Estimated by a model fitted to DFT

Q: What does ML-estimated HSE06 give for the interstitial Cu atom in the 0 charge state in Y2O3 (bixbyite)?
A: The migration barrier is 0.8 eV.

Task: estimate the estimated HSE06 result for a Ni atom at an interstitial site beside Li replacing a Ga atom in β-Ga2O3 (remark: shallow levels aren't counted).
Answer: transition level above valence band (0/-1) 3.65 eV

Q: What does ML-estimated HSE06 give for the Al_Hf-N_i pair in monoclinic HfO2 (remark: shallow levels aren't counted)?
A: The distance of the -2/-4 level below the conduction band is 1.69 eV.

Task: estimate the ML-estimated HSE06 result for a complex of P at a site normally held by Si and S at a site normally held by O at nearest-neighbour separation in hafnon, HfSiO4.
Answer: binding energy of the complex formed via P_Si(+1) + S_O(+4) → P_Si–S_O(+5) -1.15 eV